Values estimated by a neural network for known or invented materials:

Rh5As4Ni (space group P4/mmm); ML-r2SCAN; ε$_{2}$ at 633 nm: 21.2
LaAu$_{2}$S$_{4}$ (space group C2/c); ML-r2SCAN; m*$_{DOS}$ (electrons): 2.28 mₑ
Cu2MgO4 (space group Pca21); ML-r2SCAN; bulk/shear modulus ratio: 2.05
SrCaGe2Pd4Se8 (space group P21/m), at 300 K; ML-r2SCAN; lattice thermal conductivity at a grain size of 100 nm: 0.61 W/(m K)
Sc$_{3}$TaO$_{7}$ (space group Cmcm); ML-HSE06; birefringence: 0.050
Cr3Fe9Ni6TeO27 (space group P31m); ML-r²SCAN+U shifted to the HSE06 gap; real part of the refractive index at 589 nm with the electric field perpendicular to c: 2.44
Sb2AuZn3 (space group Fmmm); ML-r2SCAN; optical dielectric constant (real part, 633 nm): -0.9
BaMgSn$_{4}$ (space group P$\bar{3}$m1); ML-r2SCAN; interband contribution to ε$_{2}$ at 3 eV: 18.4